Machine-learning estimates, not calculations

bixbyite In2O3 (Ia-3), As on In's site next to Mo on In's site by ML-estimated HSE06 hybrid DFT -> binding energy (positive if they attract) (As_In(+2) + Mo_In(+3) → As_In–Mo_In(+5)) -1.49 eV
aluminium arsenide, defect pair of Na at the Al position and the As vacancy (NaAl–VAs) by estimated HSE06 hybrid DFT -> binding energy (positive if they attract) (Na_Al(-2) + v_As(+1) → Na_Al–v_As(-1)) 1.98 eV
magnesium monoxide, defect pair of Na at the Mg position and Sb at the Mg position (NaMg–SbMg) by estimated HSE06 hybrid DFT (remark: shallow levels aren't counted) -> transition level above valence band (+1/0) 3.34 eV
β-gallia, defect pair of Cl at the O position and interstitial vanadium by estimated HSE06 hybrid DFT (remark: shallow levels aren't counted) -> transition level above valence band (+4/+3) 1.65 eV
corundum aluminium oxide (R-3c, #167), interstitial Zn diffusion, q = 0 by ML-HSE06 hybrid DFT -> migration barrier 1.5 eV
CaF2 (Fm-3m), Y on Ca's site next to interstitial C by ML-HSE06 hybrid DFT -> binding energy (positive if they attract) (Y_Ca(-1) + C_i(-1) → Y_Ca–C_i(-2)) 0.48 eV
ZrSiO4 (I41/amd), Hf on Si's site next to a vacancy of O by ML-HSE06 hybrid DFT (remark: shallow levels aren't counted) -> transition level below conduction band (+2/0) 2.79 eV
indium monophosphide, defect pair of Nb at the In position and the P vacancy (NbIn–VP) by ML-estimated HSE06 hybrid DFT (remark: shallow levels aren't counted) -> transition level above valence band (+3/+2) 0.21 eV